Estimated by a model fitted to DFT

| compound | symmetry | case | functional | remark | result |
|---|---|---|---|---|---|
| diamond cubic elemental silicon | - | P at a substitutional site neighboring an interstitial Na atom | surrogate HSE06 hybrid DFT | - | binding energy of the complex (energy cost of separating the pair) for ($\mathrm{P_{Si}}$–$\mathrm{Na_{i}}$)$^{2+}$ formed from $\mathrm{P_{Si}}^{1+}$ + $\mathrm{Na_{i}}^{1+}$ -0.54 eV |
| alpha-aluminum(III) oxide | R$\bar{3}$c | interstitial C atom neighboring an interstitial Mn atom | ML-HSE06 hybrid DFT | shallow levels aren't counted | (1+/0) charge transition level above the VBM 4.66 eV |